monoclinic BaMnCsO$_{4}$ClF (P2$_{1}$/c, #14)
functional: ML-r2SCAN+U
distance to the next valence band of its spin: 0.002 eV

MgMnSi(PO4)3 (Cc)
functional: ML-r2SCAN+U
distance to the next valence band of its spin: 0.047 eV

triclinic Fe$_{3}$Ti$_{4}$Na$_{3}$Ba$_{5}$F$_{38}$ (P$\bar{1}$, #2)
functional: ML-DFT (r2SCAN)
distance to the next valence band of its spin: 0.008 eV

monoclinic PdNiY$_{2}$S$_{6}$ (P2$_{1}$/c, #14)
functional: ML-r2SCAN+U
distance to the next valence band of its spin: 0.012 eV

CrMnCo(PO4)2F2 (P1)
functional: ML-r2SCAN+U
distance to the next valence band of its spin: 0.154 eV

triclinic SnMn$_{3}$BaTe$_{3}$Se$_{2}$ (P$\bar{1}$, #2)
functional: ML-r2SCAN+rVV10
distance to the next valence band of its spin: 0.125 eV

trigonal V$_{2}$NiPuO$_{8}$ (P$\bar{3}$m1, #164)
functional: ML-r2SCAN+U
distance to the next valence band of its spin: 0.042 eV

V2BrCl3 (C2/m)
functional: ML-r2SCAN+U+rVV10
distance to the next valence band of its spin: 0.003 eV

monoclinic UFeRbO$_{5}$ (C2/c, #15)
functional: ML-r2SCAN+U
distance to the next valence band of its spin: 0.120 eV

RbLaNi2H3C3O8 (P1)
functional: ML-r2SCAN+U+rVV10
distance to the next valence band of its spin: 0.163 eV

Rb2OsF6 (P-3m1)
functional: ML-DFT (r2SCAN)
distance to the next valence band of its spin: 0.482 eV

CsCeTeSe (P-3m1)
functional: ML-r2SCAN+rVV10
distance to the next valence band of its spin: 0.351 eV

Na2PbUO4 (P2/m)
functional: ML-DFT (r2SCAN)
distance to the next valence band of its spin: 0.518 eV

monoclinic Cu$_{2}$Li$_{3}$K$_{2}$C$_{2}$O$_{8}$ (P2$_{1}$, #4)
functional: ML-DFT (r2SCAN)
distance to the next valence band of its spin: 0.005 eV

rhombohedral PbMn$_{3}$F$_{8}$ (R$\bar{3}$m, #166)
functional: ML-r2SCAN+U+rVV10
distance to the next valence band of its spin: 0.046 eV

tetragonal CdNiTl$_{2}$F$_{6}$ (I4/mmm, #139)
functional: ML-DFT (r2SCAN)
distance to the next valence band of its spin: 0.019 eV

orthorhombic Co$_{3}$SbSe$_{2}$S$_{2}$ (Cmm2, #35)
functional: ML-DFT (r2SCAN)
distance to the next valence band of its spin: 0.037 eV

monoclinic MnTeO$_{4}$ (P2/m, #10)
functional: ML-r2SCAN+U+rVV10
distance to the next valence band of its spin: 0.326 eV

Ba₃CaGdO₁₄TeV₃ (P2₁/c)
functional: ML-r2SCAN+U
distance to the next valence band of its spin: 0.000 eV

K2MnO2 (C2/c)
functional: ML-r2SCAN+U
distance to the next valence band of its spin: 0.005 eV

Na3Np2TaN6 (C2/m)
functional: ML-DFT (r2SCAN)
distance to the next valence band of its spin: 0.127 eV

monoclinic TiFeS$_{3}$ (Cc, #9)
functional: ML-r2SCAN+U
distance to the next valence band of its spin: 0.068 eV

monoclinic IrKCl$_{4}$ (C2/c, #15)
functional: ML-r2SCAN+U+rVV10
distance to the next valence band of its spin: 0.007 eV

triclinic Bi$_{5}$Ni$_{2}$Cu$_{3}$Ta$_{5}$O$_{25}$ (P$\bar{1}$, #2)
functional: ML-DFT (r2SCAN)
distance to the next valence band of its spin: 0.080 eV

monoclinic Gd$_{2}$PbF$_{8}$ (C2/m, #12)
functional: ML-DFT (r2SCAN)
distance to the next valence band of its spin: 0.098 eV

monoclinic Ag$_{2}$Zn$_{2}$Mn$_{3}$F$_{13}$ (Cm, #8)
functional: ML-r2SCAN+U
distance to the next valence band of its spin: 0.059 eV

trigonal VCoFeO$_{6}$ (P312, #149)
functional: ML-r2SCAN+U
distance to the next valence band of its spin: 0.068 eV

orthorhombic ZrCu$_{2}$F$_{8}$ (I222, #23)
functional: ML-DFT (r2SCAN)
distance to the next valence band of its spin: 0.004 eV

rhombohedral OsLiF$_{6}$ (R$\bar{3}$, #148)
functional: ML-DFT (r2SCAN)
distance to the next valence band of its spin: 0.027 eV

triclinic PdCr$_{8}$O$_{2}$F$_{20}$ (P$\bar{1}$, #2)
functional: ML-r2SCAN+U
distance to the next valence band of its spin: 0.062 eV

monoclinic NpCa$_{2}$Rb$_{3}$Se$_{6}$ (C2/m, #12)
functional: ML-r2SCAN+rVV10
distance to the next valence band of its spin: 0.074 eV

triclinic Ba$_{2}$AsRuO$_{6}$ (P$\bar{1}$, #2)
functional: ML-DFT (r2SCAN)
distance to the next valence band of its spin: 0.082 eV